Machine-learning estimates, not calculations

crystalline InGaZnO4, with Ga and Zn ordered in rows, Fe on Ga's site next to Ta on Zn's site; surrogate HSE06; binding energy when E_F lies at the conduction band's bottom 0.61 eV
tetragonal SrTiO3, La_Sr-P_O complex; surrogate HSE06; association energy for La_Sr(+1) + P_O(+1) → La_Sr–P_O(+2) -0.03 eV